Estimated by a model fitted to DFT

When CdGeAs₂(100) deposited on NaBr(100) is calculated with ML-estimated r2SCAN+rVV10, the work of separation is 0.3 J/m2.
When P63/mmc Mg(10-10) on R-3c Al2O3(01-12) is calculated with ML-estimated r2SCAN+rVV10 (remark: this method failed a lab check: work of separation), the work of separation is 1 J/m2.
We ran ML-estimated r2SCAN+rVV10 on Al3Sc(111) on TaB(111) (CrB structure) (remark: this method has passed no lab check, and failed one on pairs that react) and found that its work of separation is 3.3 J/m2.
We ran ML-estimated r2SCAN+rVV10 on HfTe₅(021) deposited on Ti₂GaC(0001) and found that its work of separation is 3.1 J/m2.
When ScS(100) deposited on LaMg₃(110) is calculated with ML-estimated r2SCAN+rVV10, the work of separation is 1 J/m2.
When SrPd₂(111) deposited on TiGa₃(101) is calculated with ML-estimated r2SCAN+rVV10, the work of separation is 2.3 J/m2.
When P6/mmm HfB2(10-11) on P4/mmm CuAu(101) is calculated with ML-estimated r2SCAN+rVV10, the work of separation is 2.9 J/m2.
When KHoS₂(101̄1) deposited on NaCl(100) is calculated with ML-estimated r2SCAN+rVV10, the work of separation is 0.3 J/m2.
We ran ML-estimated r2SCAN+rVV10 on LaSe(100) deposited on Pm(0001) and found that its work of separation is 1.4 J/m2.
When Cs(110) deposited on Sr(101̄1) is calculated with ML-estimated r2SCAN+rVV10, the work of separation is 0.3 J/m2.
We ran ML-estimated r2SCAN+rVV10 on NbTe₄(110) deposited on Mo(110) and found that its work of separation is 2.3 J/m2.
When C2/m TaAs2(20-1) on P21/c La2Si2O7(001) is calculated with ML-estimated r2SCAN+rVV10 (remark: this method failed a lab check: work of separation), the work of separation is 0.7 J/m2.